Note: every value here is a machine-learned estimate of the named method's result; none was calculated or measured. Some random noise has been added.

We consider Ru occupying one Si site immediately neighbouring a substitutional Mo atom in Si (Fd-3m), for which the estimated HSE06 neutral-state binding energy is about 0.9 eV.
Note on the Mo interstitial and the Mg_Si substitutional defect in adjacent positions in the Si (Fd-3m) lattice: defect-pair binding energy (all species neutral, positive for attraction) with estimated HSE06 is 2.1 eV.
Method: estimated HSE06; property: binding energy (energy released when two neutral defects form a neutral pair); structure: one Si atom in place of a host Ge atom with O occupying one Ge site as its nearest neighbour in Ge; value: 0.7 eV.
System: Si containing Ta on the Si sublattice and the Hf_i defect as nearest neighbours; functional: estimated HSE06; defect binding energy (pair and separate parts all uncharged, positive means bound): 1.3 eV.
Note on the Li interstitial and a single Zn interstitial side by side in SiGe, ordered as zinc blende (the real alloy is random): association energy (energy released on pairing, with all species neutral) with estimated HSE06 is about 0.9 eV.
With estimated HSE06, the defect-pair binding energy for an interstitial Fe atom paired with one Ta atom in an interstitial position at nearest-neighbour distance in germanium (remark: all defects neutral) is 2.28 eV.
With estimated HSE06, the pair stabilization energy (energy saved by combining two neutral defects into a neutral complex) for Cr on the Ge sublattice and an interstitial Zn atom side by side in SiGe is about 2.1 eV.
The estimated HSE06 prediction for the pair binding strength (energy by which the neutral pair lies below its separate neutral constituents) of the nearest-neighbour configuration of the S interstitial and Br occupying one Si site in SiGe, ordered as zinc blende (the real alloy is random) is 2.5 eV.
